Surrogate-model predictions

tetragonal ThOS(001)/hexagonal MoS2(0001); ML-predicted r²SCAN+rVV10; work of separation: 0.3 J m⁻²
cementite-type Cr3C(001)/tetragonal Nb5Si3(100); ML-predicted r²SCAN+rVV10; work of separation: 5.1 J m⁻²
tetragonal Ni2B(101)/tetragonal CsAgO(100); ML-predicted r²SCAN+rVV10 (remark: this method failed a lab check: work of separation); work of separation: 0.94 J m⁻²
orthorhombic Ag3Sn(100)/tetragonal Pt2Si(100); ML-predicted r²SCAN+rVV10; work of separation: 2.34 J m⁻²
La(111) deposited on Sn-terminated 211 MAX-type Zr2SnC(0001); ML-predicted r²SCAN+rVV10 (remark: this method has passed no lab check, and failed one on pairs that react); work of separation: 2.7 J m⁻²
tetragonal ScPO4(100)/cubic ThO2(111); ML-predicted r²SCAN+rVV10; work of separation: 1 J m⁻²
tetragonal NbPd3(101)/β-Li3Sb(111); ML-predicted r²SCAN+rVV10 (remark: this method failed a lab check: work of separation); work of separation: 1.81 J m⁻²
tetragonal TiAl(001)/γ-Ni(100); ML-predicted r²SCAN+rVV10; work of separation: 5.75 J m⁻²
face-centered cubic Au(110)/orthorhombic Cs2P3(001); ML-predicted r²SCAN+rVV10 (remark: this method failed a lab check: work of separation); work of separation: 0.48 J m⁻²
cubic TbHg(110)/triclinic CaGe2O5(10-1); ML-predicted r²SCAN+rVV10 (remark: this method failed a lab check: work of separation); work of separation: 2.62 J m⁻²
hexagonal Re(0001)/rhombohedral NaBiO3(0001); ML-predicted r²SCAN+rVV10 (remark: this method failed a lab check: work of separation); work of separation: 4.58 J m⁻²
hexagonal NbAu2(10-10)/M-NdNbO4(010); ML-predicted r²SCAN+rVV10 (remark: this method failed a lab check: work of separation); work of separation: 1.97 J m⁻²
P-3m1 Tm2O2S(01-11) on P42/mnm MgF2(100); ML-predicted r²SCAN+rVV10; work of separation: 0.81 J m⁻²
Fm-3m ZrB12(111) on P-31m SrSb2O6(11-20); ML-predicted r²SCAN+rVV10 (remark: this method failed a lab check: work of separation); work of separation: 3.21 J m⁻²
tetragonal NbPd3(101)/hexagonal AuSn(10-10); ML-predicted r²SCAN+rVV10; work of separation: 3.1 J m⁻²
rhombohedral TlErS2(0001)/hexagonal GaS(0001); ML-predicted r²SCAN+rVV10; work of separation: 0.16 J m⁻²
AgMg(110) on KTaO3(110) (cubic perovskite structure); ML-predicted r²SCAN+rVV10 (remark: this method failed a lab check: a work of adhesion's change between two substrates); work of separation: 1.1 J m⁻²
monoclinic Pd5B2(100)/rhombohedral YOF(0001); ML-predicted r²SCAN+rVV10 (remark: this method failed a lab check: work of separation); work of separation: 0.56 J m⁻²
TiO2(110) [P4_2/mnm]/cubic CeO2(111); ML-predicted r²SCAN+rVV10; work of separation: 1.05 J m⁻²
Be(0001) deposited on α-MoB-type MoB(112); ML-predicted r²SCAN+rVV10 (remark: this method has passed no lab check, and failed one on pairs that react); work of separation: 3.64 J m⁻²
face-centered cubic Pd(110)/orthorhombic Cs2S3(010); ML-predicted r²SCAN+rVV10 (remark: this method failed a lab check: work of separation); work of separation: 1.23 J m⁻²
orthorhombic SiSe2(010)/tetragonal Cu2ZnSiTe4(001); ML-predicted r²SCAN+rVV10; work of separation: 0.45 J m⁻²
cubic ZrRh3(110)/face-centered cubic Al(110); ML-predicted r²SCAN+rVV10; work of separation: 5.88 J m⁻²
Pm-3m NbRh3(111) on R-3m Bi(0001); ML-predicted r²SCAN+rVV10; work of separation: 1.69 J m⁻²
body-centered cubic W(111)/tetragonal NbPd3(001); ML-predicted r²SCAN+rVV10; work of separation: 4.89 J m⁻²
Pm-3m ScAl3(110) on P4/mmm TiAlN2(110) [rock salt (100)]; ML-predicted r²SCAN+rVV10; work of separation: 1.41 J m⁻²
rutile-type IrO2(100)/monoclinic Cu2GeSe3(010); ML-predicted r²SCAN+rVV10 (remark: this method failed a lab check: work of separation); work of separation: 1.46 J m⁻²
Tl(0001) deposited on wurtzite-type GaN(11−20); ML-predicted r²SCAN+rVV10 (remark: this method failed its lab check); work of separation: 0.81 J m⁻²
Im-3m Mo(110) on P-31m SrSb2O6(11-20); ML-predicted r²SCAN+rVV10 (remark: this method failed a lab check: work of separation); work of separation: 3.51 J m⁻²
R3m KBrO3(11-20) on P21/c NdS2(100); ML-predicted r²SCAN+rVV10; work of separation: 0.76 J m⁻²
hexagonal CuS(0001)/tetragonal TiAl(101); ML-predicted r²SCAN+rVV10; work of separation: 3.19 J m⁻²
body-centered cubic Nb(100)/α-NaFeO2-type KBiS2(11-20); ML-predicted r²SCAN+rVV10 (remark: this method failed a lab check: work of separation); work of separation: 2.38 J m⁻²